A fitted model's guesses.

Crystal; Symmetry; Method; Remark; Result
C₃Na₆LiO₇P; P2₁/c, no. 14; ML-r2SCAN+rVV10; -; vibrational free energy (298 K) 51 meV/atom
P6₃/mmc C(0001)/F4̄3m AlP(110); -; ML-r2SCAN+rVV10 with HSE06 band edges; this method failed a lab check; hole barrier 1.57 eV